# Neural-network predictions for possibly hypothetical materials

Q: What does ML-r2SCAN give for ZrLa2SrO6 in R-3, no. 148?
A: The ionic dielectric constant is 24.

Q: What does ML-r²SCAN and r²SCAN+rVV10 give for Ga3InP4 in P-43m, no. 215?
A: The ionic dielectric constant is 2.3.

Q: What does ML-r²SCAN and r²SCAN+rVV10 give for Sb8Te9Se3 in R-3, no. 148?
A: The ionic dielectric constant is 80.

Q: What does ML-r2SCAN give for NaSrP3O9·3H2O in P-1, no. 2?
A: The ionic dielectric constant is 3.3.